Estimates, from a fitted model

# ML-estimated Young's modulus [GPa]; ML-estimated bulk modulus K [GPa]
CuMg | 80 69
Nb0.8Mo0.2 | 120 187
hexagonal PdFeCe (P6̄2m, no. 189) | 73 93
Ni₁₆Mn₆Ge₇ | 140 146
N₂TeIr₃O₁₂ | 110 90
La₀.₆₆Ho₂.₃₄NbO₇ | 190 138
Al₃YC₃ | 290 159
Li3Zr3Ti7C7 | 210 133
LaPS₄ | 49 44.4
Ir0.1Rh0.9 | 390 275
Ce₃.₉₆La₀.₀₄Co₂In₀.₉₈₆Ge₄ | 110 77
Rh₃Sn | 210 215
cubic Hf₀.₁₉Ti₀.₈₁C (Fm3̄m, no. 225) | 440 238
Ta₀.₉Mn₀.₁ | 210 204
PtGeN2 | 270 206
La1.8Ce0.2C2.946 | 110 90
YAs₂ | 110 76
Ti₀.₃₄Mo₀.₆₆C | 480 318
Ba3Er4PtO11 | 160 137
Bi₂Be₃ | 71 60
Ce₀.₅₂Y₀.₄₈ | 41 29.6
Hf₀.₁₇Ti₀.₈₃N | 450 294
Ti₀.₁₇₇Zr₀.₇₀₈Cr₀.₁₁₂O₀.₀₀₁₈ | 90 92
Zn6RuPd9 | 150 165
Zr₀.₈Ti₀.₂B₁.₉₇ | 522 235
GdC6 | 240 144
Zr₀.₃Ti₀.₇B₂ | 554 242
CTa₀.₂₂Ti₀.₅₀₇₆V₀.₂₄Zr₀.₀₃₂₄ | 480 265
Al₃C | 180 116
CaSb2W | 90 72
V₂Ce | 50 74
Ti₀.₇₇W₀.₂₃C | 505 277